This document contains no calculations or measurements, only machine-learned estimates of what each named method would give. Some random noise has been added.

When the W(110)/orthorhombic perovskite-type CaZrO3(001) interface with 8.7 atoms/nm² of Cl (remark: not checked against measurements) is treated with ML-r2SCAN, the interfacial work of separation is about 0.1 J/m².
We consider the first-neighbour pair formed by one vanadium atom in an interstitial position and Ge occupying one Si site in HfSiO4, for which the ML-HSE06 pair binding energy (energy of the isolated neutral defects minus that of the neutral pair) is 0.5 eV.
For the interfacial work of separation of Al-ended 211 MAX-type Ti2AlC(0001) coated with Zn(0001), with Mn impurities at 1.2e15 cm⁻² at the boundary (remark: this method has passed no lab check, and failed one on pairs that react), ML-r2SCAN+rVV10 yields 3.87 J/m².
Within the ML-r2SCAN approximation, the best-site segregation energy for Sb on the Si sublattice located at the Si(110)/IrSi (MnP type) boundary (remark: an idealized interface) takes the value -0.9 eV.
If ML-r2SCAN+rVV10 is used for the Cu(111)/CrB-type VB(101) boundary decorated with Zr at an areal density of 10.4 nm^-2 (remark: this method has passed no lab check, and failed one on pairs that react), the resulting relaxed film-substrate work of separation is 3.2 J/m².
